Neural-network predictions for materials that may not exist

Crystal	Space group	Case	Functional	Result
As2Ge	I-4m2, no. 119	-	ML-r2SCAN	atomic volume 24.3 Å^3/atom
MgAgN	F-43m	-	ML-r2SCAN	imaginary part of the dielectric constant due to interband transitions at 1.25 eV 5.51
CaAu2Cu2	I4/mmm	-	ML-r2SCAN	imaginary part of the dielectric constant due to interband transitions at 0.5 eV 53
Fe2Zn2Si	P4/mbm	-	ML-r2SCAN	maximum plasma energy ħω_p 2.81 eV
P-43m Cu3TaS4 (110)/Pm-3m BaSnO3 (110) junction, fit 2	-	-	ML-r²SCAN+rVV10 with HSE06 band edges	conduction band discontinuity ΔEc (positive if higher in Cu3TaS4) 2.50 eV
CuZnNiF6	P-31c, no. 163	-	ML-r²SCAN+U shifted to the HSE06 gap	refractive index n (λ → ∞) 1.546
Th2Te3S	Cmce	-	ML-r²SCAN+D4	plasmonic figure of merit −ε′/ε″ at 633 nm 0.00
Na4U4Cl3O12F	P-1, no. 2	-	ML-HSE06	estimated smallest direct gap including spin–orbit coupling (SOC) 3.21 eV
Ag4RuHfO6	C2, no. 5	-	ML-r2SCAN	atomic volume 13.9 Å^3/atom
DyBiTeS6	P-31c, no. 163	at 300 K	ML-r²SCAN+U	median group velocity vg of the heat carriers 1.77 km/s
Li5Cu3Ti3MoO12	P-1, no. 2	-	ML-r²SCAN+U, of the electrons alone, at long wavelengths	refractive index (RI) 2.44
Na2CuB6O11	C2/c, no. 15	-	ML-r²SCAN shifted to the HSE06 gap	estimated excess of the optical onset over the energy gap 0.363 eV